Estimated by a model fitted to DFT

We ran ML-estimated r²SCAN+rVV10 on BaHBr(001)/Ca4Sb2O(001) and found that its work of interfacial separation is 0.65 J/m2.

When P63/mmc Ti3SiC2(10-12) on Pm-3m TiRe(100) is calculated with ML-estimated r²SCAN+rVV10, the work of interfacial separation is 5.39 J/m2.

We ran ML-estimated r²SCAN+rVV10 on RuO2(100)/SnO2(110) (remark: this method failed a lab check: work of separation) and found that its work of interfacial separation is 1.06 J/m2.

We ran ML-estimated r²SCAN+rVV10 on TaN(10-10) [P-6m2]/NbP(103) and found that its work of interfacial separation is 1.26 J/m2.

We ran ML-estimated r²SCAN+rVV10 on Na(110)/BaNbO3(100) and found that its work of interfacial separation is 0.8 J/m2.

We ran ML-estimated r²SCAN+rVV10 on CuPd(110) on YAlO3(100) (orthorhombic perovskite structure) (remark: this method failed a lab check: a work of adhesion's change between two substrates) and found that its work of separation (WoS) is 1.33 J/m2.

When HoTe(100)/NdCd(100) is calculated with ML-estimated r²SCAN+rVV10, the work of interfacial separation is 1.33 J/m2.

We ran ML-estimated r²SCAN+rVV10 on AlGaAs2(100) [zincblende (110)]/CuBr(110) and found that its work of interfacial separation is 1.07 J/m2.

We ran ML-estimated r²SCAN+rVV10 on Pd3B(001)/LaSb(100) and found that its work of interfacial separation is 1.95 J/m2.

When V3Ge(111)/InSe(0001) [P6_3/mmc] is calculated with ML-estimated r²SCAN+rVV10 (remark: this method failed a lab check: work of separation), the work of interfacial separation is 2.05 J/m2.

When Sc3InN(100)/ThIr5(0001) is calculated with ML-estimated r²SCAN+rVV10, the work of interfacial separation is 4.67 J/m2.

We ran ML-estimated r²SCAN+rVV10 on Nb3B2(110)/ScB2(11-20) and found that its work of interfacial separation is 4.45 J/m2.

When Pd3S(111)/TiC(100) is calculated with ML-estimated r²SCAN+rVV10, the work of interfacial separation is 2.41 J/m2.

When Be(0001)/orthorhombic perovskite-structured CaTiO3(100) is calculated with ML-estimated r²SCAN+rVV10 (remark: this method failed a lab check: a work of adhesion's change between two substrates), the work of separation (WoS) is 1.06 J/m2.

When LiZn(100)/YGe3(010) is calculated with ML-estimated r²SCAN+rVV10, the work of interfacial separation is 1.79 J/m2.

When RuO2(100)/CaO(100) is calculated with ML-estimated r²SCAN+rVV10 (remark: this method failed a lab check: work of separation), the work of interfacial separation is 0.65 J/m2.